Approximate values from a learned model for possibly hypothetical materials (not calculations):

With ML-r²SCAN, we obtain for SrCoPt2Os (space group P4/mmm) a real permittivity ε′ at 633 nm of 0.3. Calculations on Ba2Au3BiSb4 (space group P-4m2) with ML-r2SCAN+rVV10 yield an imaginary part of the dielectric constant due to interband transitions at 0.75 eV of 25.1. With ML-r2SCAN+rVV10, we obtain for a film of Zr(10-11) on ZrCoBi(110) a minimum interfacial distance of 2.57 angstrom. With ML-r²SCAN, we obtain for La4Au3In (space group R-3m) a largest principal plasma frequency of 3.67 eV.